Machine-learning estimates, not calculations

Within ML-HSE06, interstitial Mn next to interstitial Mn in diamond cubic Si (space group Fd-3m) (remark: shallow levels aren't counted) is found to have a transition level above valence band (+2/+1) of 0.69 eV.

Within estimated HSE06, the complex formed by Al substituting for Si and F substituting for C in 4H-SiC (space group P6_3mc, #186) (remark: shallow levels aren't counted) is found to have a transition level above valence band (+2/0) of 1.56 eV.

The complex formed by the Cr interstitial and interstitial Ga in monoclinic Ga2O3 was studied in ML-predicted HSE06 (remark: shallow levels aren't counted), where its transition level above valence band (+3/+1) equals 3.46 eV.

Within surrogate HSE06, the complex formed by Ti substituting for Mg and the K interstitial in MgO (remark: shallow levels aren't counted) is found to have a transition level above valence band (+2/+1) of 4.39 eV.